Machine-learning estimates, not calculations

## Pm-3m NdB6(111) on Fm-3m Co2MnGa(110)
surrogate r2SCAN+rVV10 results
interfacial work of separation: 2.75 J/m^2